{"compound": "cubic Ca(100)/trigonal GeO2(01-11), lattice match 2", "method": "ML-r2SCAN+rVV10 with HSE06 band edges", "remark": "this method failed a lab check", "n-SBH [eV]": 0.0}
{"compound": "cubic VN(100)/cubic Li2Se(111)", "method": "ML-r2SCAN+rVV10 with HSE06 band edges", "remark": "this method failed a lab check", "n-SBH [eV]": 2.0}
{"compound": "rutile RuO2(110)/rhombohedral Ba3Nb2O8(01-12)", "method": "ML-r2SCAN+rVV10 with HSE06 band edges", "remark": "this method failed a lab check", "n-SBH [eV]": 3.8}
{"compound": "orthorhombic YSi(001)/tetragonal HgCdTe2(001) [zincblende (100)]", "method": "ML-r2SCAN+rVV10 with HSE06 band edges", "remark": "this method failed a lab check", "n-SBH [eV]": -0.3}
{"compound": "hexagonal TaB2(0001)/tetragonal ZnP2(001)", "method": "ML-r2SCAN+rVV10 with HSE06 band edges", "remark": "this method failed a lab check", "n-SBH [eV]": 0.8}
{"compound": "P6/mmm TaB2(10-11) on Fm-3m Xe(111)", "method": "ML-r2SCAN+rVV10 with HSE06 band edges", "remark": "this method failed a lab check", "n-SBH [eV]": 3.0}
{"compound": "Pm-3m Ti3AlN(100) on R-3m Ba3V2O8(0001), fit 2", "method": "ML-r2SCAN+rVV10 with HSE06 band edges", "remark": "this method failed a lab check", "n-SBH [eV]": 0.6}
{"compound": "monoclinic Pd5B2(201)/cubic GaP(111)B, lattice match 2", "method": "ML-r2SCAN+rVV10 with HSE06 band edges", "remark": "this method failed a lab check", "n-SBH [eV]": 1.5}
{"compound": "fcc Au(100)/hexagonal WSe2(0001)", "method": "ML-r2SCAN+rVV10 with HSE06 band edges", "remark": "this method failed a lab check", "n-SBH [eV]": 0.7}
{"compound": "tetragonal NbTe4(100)/perovskite YScO3(100)", "method": "ML-r2SCAN+rVV10 with HSE06 band edges", "remark": "this method failed a lab check", "n-SBH [eV]": 4.0}
{"compound": "tetragonal TaAs(001)/cubic MgSe(100)", "method": "ML-r2SCAN+rVV10 with HSE06 band edges", "remark": "this method failed a lab check", "n-SBH [eV]": 0.0}
{"compound": "hexagonal NbSe2(0001)/cubic HfPdSn(110)", "method": "ML-r2SCAN+rVV10 with HSE06 band edges", "remark": "this method failed a lab check", "n-SBH [eV]": 0.1}
{"compound": "fcc Ag(100)/tetragonal Cu2CdSiTe4(001)", "method": "ML-r2SCAN+rVV10 with HSE06 band edges", "remark": "this method failed a lab check", "n-SBH [eV]": 0.4}
{"compound": "NiAs-type RhTe(10-10)/tetragonal ZnGeAs2(100)", "method": "ML-r2SCAN+rVV10 with HSE06 band edges", "remark": "this method failed a lab check", "n-SBH [eV]": 0.7}
{"compound": "MAX-phase V2GaC(0001)/orthorhombic Au2O3(100)", "method": "ML-r2SCAN+rVV10 with HSE06 band edges", "remark": "this method failed a lab check", "n-SBH [eV]": 1.3}
{"compound": "perovskite Ti3AlC(100)/grossite CaAl4O7(11-1)", "method": "ML-r2SCAN+rVV10 with HSE06 band edges", "remark": "this method failed a lab check", "n-SBH [eV]": 1.4}
{"compound": "body-centered tetragonal In(001)/monoclinic MgV2O6(001)", "method": "ML-r2SCAN+rVV10 with HSE06 band edges", "remark": "this method failed a lab check", "n-SBH [eV]": 0.6}
{"compound": "Heusler Co2FeGa(111)/kesterite Cu2ZnGeTe4(001)", "method": "ML-r2SCAN+rVV10 with HSE06 band edges", "remark": "this method failed a lab check", "n-SBH [eV]": 0.1}
{"compound": "cubic Mo3Si(110)/c-BN(111)B, lattice match 2", "method": "ML-r2SCAN+rVV10 with HSE06 band edges", "remark": "this method failed a lab check", "n-SBH [eV]": 3.6}
{"compound": "tetragonal Nb5Se4(100)/rhombohedral RbNdS2(10-14)", "method": "ML-r2SCAN+rVV10 with HSE06 band edges", "remark": "this method failed a lab check; 4f levels left out", "n-SBH [eV]": 1.1}
{"compound": "cubic TaC(100)/fluorite CaF2(111), lattice match 3", "method": "ML-r2SCAN+rVV10 with HSE06 band edges", "remark": "this method failed a lab check", "n-SBH [eV]": 2.5}
{"compound": "Pm-3m ScAl3(111) on P2/c ScNbO4(110)", "method": "ML-r2SCAN+rVV10 with HSE06 band edges", "remark": "this method failed a lab check", "n-SBH [eV]": 0.8}
{"compound": "cubic FeCo(110)/tetragonal BaS3(001)", "method": "ML-r2SCAN+rVV10 with HSE06 band edges", "remark": "this method failed a lab check", "n-SBH [eV]": 1.1}
{"compound": "orthorhombic Ni3B(010)/rock-salt KH(110), lattice match 4", "method": "ML-r2SCAN+rVV10 with HSE06 band edges", "remark": "this method failed a lab check", "n-SBH [eV]": 1.0}